# Values estimated by a neural network for materials that may not exist

ML-r2SCAN+rVV10 run on C16H11NOS2 (space group P-1, #2) finished: formation enthalpy = 0.01 eV/atom
ML-DFT (r2SCAN) run on InN5SrTa2 (space group P212121, #19) finished: formation enthalpy = -0.99 eV/atom